1. Cs3Zr2I9 (P63/mmc): ML-r2SCAN+rVV10 predicted E_g^dir (with SOC) 0.6 eV
2. Ca4PtGa3 (Pmm2): ML-r²SCAN absorption cross section per particle volume (C_abs/V) for a small sphere immersed in water, 400 to 700 nm 29 μm²/μm³
3. Pt(111) [Fm-3m] on CdCN2(01-12) [R-3m]: ML-r2SCAN+rVV10 dipole potential step across the interface 1.3 eV
4. PbNb4O11 (R32): ML-r²SCAN m*_DOS (electrons) 10 m_0
5. K2LiCoF6 (Immm): ML-r2SCAN+U E(next same-spin CB) − E(lowest CB) 0.0 eV
6. Ca3AgGa3Mg2 (P4/nmm): ML-r²SCAN cohesive energy E_c including the spin-orbit interaction 2.7 eV atom⁻¹
7. Sr(111) on MoB2(10−14) (rhombohedral MoB2 structure): ML-r2SCAN+rVV10 (remark: this method failed a lab check) min(W_sep, 2γ_metal) 0.9 J/m^2
8. AuSn(10-11) [P63/mmc] on ZnO(0001)A [P63mc]: ML-r2SCAN+rVV10 d_min (film–substrate) 2.1 Å